Output of a DFT surrogate for materials that may not exist

magnesium antimonate (space group P-31m)
functional: ML-r²SCAN+U
electron effective mass m*: 0.33 m_e

I4/mmm Rb2HgO2(001) on I-42m Ag2BaGeS4(110)
functional: ML-r²SCAN+rVV10
remark: this method failed a lab check
work of separation: 0.44 J/m^2

C20H18N2O2S2 (space group P-1)
functional: ML-r²SCAN+rVV10
ΔEf: -0.08 eV/atom

4H-SiC(000-1)–ScPd interface
functional: ML-r²SCAN
interface energy E_int: 1.47 J/m^2

Ag3SbSe2S2 (space group C2), Sr on Ag's site
functional: ML-r²SCAN+rVV10 with HSE06 band edges
remark: further charges may be stable
(+/0) level relative to the valence band maximum: 1.05 eV

MgPtIn4 (space group P4/mmm)
functional: ML-r²SCAN+rVV10
elastic shear modulus: 27.9 GPa

a-Al2O3/PdZn interface
functional: ML-r²SCAN
remark: a learned potential made the glass; this method failed a lab check
WF_eff: 4.17 eV

Nd3Y3ZrSbN9 (space group Cc)
functional: ML-r²SCAN
optical permittivity ε_opt: 8.3

Bi3Al10O17 (space group R-3m)
functional: ML-r²SCAN
ΔEf: -2.89 eV/atom

Pa2CuSbS6 (space group P21/c)
functional: ML-r²SCAN
predicted band gap: 0.68 eV

BaAgBiS3 (space group P2_1/m)
functional: ML-HSE06
optical permittivity ε_opt: 7.04

K2Li2ThS4 (space group C2/m), S vacancy
functional: ML-DD-RSH-CAM
remark: further charges may be stable
(0/−) level relative to the valence band maximum: 4.28 eV

AlP(001)–Sc5Si3 interface
functional: ML-r²SCAN
interface energy E_int: 0.09 J/m^2

amorphous SiO2/HfO2 with an oxide layer of 75% Pa and 25% Al
functional: ML-r²SCAN
remark: a learned potential made the glass; this method failed a lab check; the HfO2 is largely crystalline
Vth change: -0.107 V

SrCaBeP2 (space group Cmc21), (100) surface
functional: ML-r²SCAN+rVV10
surface formation energy: 1.09 J/m^2

C6Ag8Cl4N4Pt (space group C2/c)
functional: ML-r²SCAN+rVV10
effective mass of holes: 1.37 m_e

CNAS (Ca3Al3NbSi2O14), Zr_Ca
functional: ML-r²SCAN with HSE06 band edges
remark: further charges may be stable
(+/0) level relative to the valence band maximum: 4.75 eV

NaFe4As2 (space group R-3m)
functional: ML-r²SCAN+rVV10
elastic shear modulus: 32.8 GPa

Ni2InTe (space group P-6m2)
functional: ML-r²SCAN, quasi-harmonic to first order
αV/3 at 300 K (r2SCAN): 14.2 ppm/K

BaIrSnSb2 (space group I4/mmm)
functional: ML-r²SCAN
elastic shear modulus: 32.4 GPa

amorphous Hf91B9 oxynitride with 30% N
functional: ML-r²SCAN
remark: a learned potential made the glass
zero-frequency dielectric constant: 21.6

CdMn2S3 (space group P-1)
functional: ML-r²SCAN+rVV10
ΔEf: -0.94 eV/atom

melt-quenched amorphous As9Se46Sn23Te22
functional: ML-r²SCAN with HSE06's shift
remark: a learned potential made the glass; this method failed a lab check
predicted Eg (Tauc): 0.79 eV

MnCr3 (space group P4/mmm)
functional: ML-r²SCAN
predicted band gap: 0.00 eV

melt-quenched amorphous Ge23In12Se18Te47
functional: ML-r²SCAN with HSE06's shift
remark: a learned potential made the glass; this method failed a lab check
predicted Eg (Tauc): 0.70 eV

a-SiO2/crystalline Cr3HfN4 interface
functional: ML-r²SCAN
remark: a learned potential made the glass; this method failed a lab check
WF_eff: 3.68 eV

Br solute in Al at 800 K
functional: ML-r²SCAN
grain boundary segregation free energy: -1.60 eV

Li3CoSn2W2O11 (space group P-1)
functional: ML-r²SCAN
Tr(κL)/3 of the isotopically pure material at 300 K (BTE, r2SCAN functional): 2.00 W/m-K

WMoS8 (space group P-1), F_S, optimal growth conditions for forming the defect
functional: ML-r²SCAN+rVV10 with HSE06 band edges
remark: further charges may be stable
E_form (EF at midgap): 0.83 eV

Fr3Rb(SeO3)2 (space group P-3m1)
functional: ML-r²SCAN
effective mass of holes: 5.5 m_e

amorphous La52Nb36B12 oxide
functional: ML-r²SCAN with HSE06's shift
remark: a learned potential made the glass; this method failed a lab check
predicted Eg (Tauc): 4.70 eV

film of tetragonal AlInP2(100) [zincblende (110)] on tetragonal Mo5Si3(101)
functional: ML-r²SCAN+rVV10
remark: this method failed a lab check
work of separation: 2.61 J/m^2